ML estimates for known or invented materials:

When the Sr2HfGeO6 (001) surface [I4/m, tetragonal] is calculated with ML-r2SCAN, the γ_surf is 1.32 J m-2.